Estimated by a model fitted to DFT

Fm-3m TiC(100) on top of I4/mmm ZrAl3(001)
functional: surrogate r2SCAN+rVV10
work of separation: 2.22 J/m²